formula & symmetry & functional & predicted band gap Eg [eV] \\
\hline
PdNiSc2In4 & R-3m & ML-DFT-r2SCAN & 0.00 \\
PtHfTeSe6 & I-43m & ML-r²SCAN+rVV10 & 0.48 \\
H2Pt5Cu5 & Pmmm & ML-DFT-r2SCAN & 0.00 \\
Ca2As2O7·2H2O & P-1 & ML-r²SCAN+rVV10 & 4.78 \\